Throughout this document, values are a machine-learned model's estimates of what the named functional would produce, not calculations or measurements. Some random noise has been added.

Applied to the 1NN complex of Cd at a site normally held by Ga with the In monovacancy in InGaZnO4 (P2/m), ML-HSE06 gives the pair binding strength (energy by which the neutral pair lies below its separate neutral constituents) as about 0.0 eV.
Density functional theory with ML-HSE06 puts the binding energy (energy released when two neutral defects form a neutral pair) for a vacancy on the La sublattice adjacent to Co at an interstitial site in rhombohedral LaAlO3 at 6.0 eV.
The ML-HSE06 prediction for the neutral-pair binding energy of substitutional Li on the W site and one Sc atom in an interstitial position on neighbouring sites in bulk 2H-WSe2 is 4.0 eV.
For reference, the ML-HSE06 pairing energy (isolated neutral defects minus neutral pair, positive if bound) for In substituting for Hf adjacent to one Nb atom in an interstitial position in polar orthorhombic HfO2 is 4.87 eV.
